Read every value below as a machine-learned estimate of what the stated method would give, not as a calculation or measurement. Some random noise has been added.

The ML-predicted DFT (r2SCAN) prediction for the work of separation after relaxation of NiAl(110) on WSi-terminated W5Si3(110) with fluorine at 0.58 monolayer coverage trapped beneath the film (remark: not checked against measurements) is 0.04 J/m².
For a film of Ni(001) on baddeleyite-type ZrO2(-111) with 4.5e14 atoms/cm² of carbon at the interface (remark: not checked against measurements), the relaxed separation energy per unit area expected from ML-predicted DFT (r2SCAN) is 0.6 J/m².
In the case of the Bi_Mo substitutional defect paired with the bismuth-on-Te substitution at nearest-neighbour distance in 1L MoTe2, the binding energy (energy released when two neutral defects form a neutral pair) from ML-predicted hybrid DFT (HSE06) is 0.9 eV.
ML-predicted hybrid DFT (HSE06) pairing energy for neutral pair from neutral constituents (> 0 is attractive) for Al on Zr's site next to interstitial Mo in ZrSiO4 (I41/amd): about 5.9 eV.
The entry for the Ir/Si(111) interface with molybdenum at an interstitial site (remark: an idealized interface) records the ML-predicted DFT (r2SCAN) segregation energy per atom (most stable interface position minus a position inside the semiconductor) as -1.4 eV.
The short answer is that the ML-predicted hybrid DFT (HSE06) total binding energy (fully separated minus clustered, neutral charge states throughout) for a cluster of one In and one Si substituted next to a vacancy in Ge is 1.53 eV.
Entry for Ga-site B paired with a Cr interstitial defect in GaSb (gallium antimonide): ML-predicted hybrid DFT (HSE06) complex binding energy (> 0 is attractive) for neutral pair from neutral constituents = 1.09 eV.
The entry for the antimony-silver pair (Sb$_\text{O}$–Ag$_\text{i}$) in rutile tin dioxide records the ML-predicted hybrid DFT (HSE06) binding energy of the complex (positive = bound) for neutral defects as 1.48 eV.
Note that the ML-predicted DFT (r2SCAN) separation energy per unit area (after relaxation, impurity kept on the side that minimizes the energy) for W(110) on polar orthorhombic hafnia-type ZrO2(110) with chlorine at 13.5 atoms per nm² trapped beneath the film (remark: not checked against measurements) is about 0.4 J/m².
Our ML-predicted hybrid DFT (HSE06) estimate of the binding energy (neutral defects, > 0 is attractive) for a complex of an As substitutional on Si and a Pd interstitial defect in zinc-blende SiGe (chemically ordered alloy) is 0.6 eV.
